Estimates, from a fitted model

Table. ML-estimated bulk modulus [GPa].
Rb2 Re3 Se6 27
Co1 Ni1 Si1 Te1 (Im-3m) 100
Ba2 Cd1 Ge2 O7 80
Ga10 Na1 53
K2 N2 Ni1 32
MnSiS3 38
Mg1 P1 Te3 28
Cu2 Fe1 Si1 160